Machine-learning estimates, not calculations

Compound	Symmetry	System	Method	Remark	Result
4H-silicon carbide	-	cobalt at an interstitial site paired with boron at the carbon position	ML-estimated HSE	-	pair binding energy (positive = bound) for B_C⁻ + Co_i²⁺ ⇌ (B_C–Co_i)⁺ 1.86 eV
alpha-quartz SiO2	P3221	C on O's site next to Re on Si's site	surrogate HSE	shallow levels aren't counted	transition level ε(2+/+) measured from the VBM 1.18 eV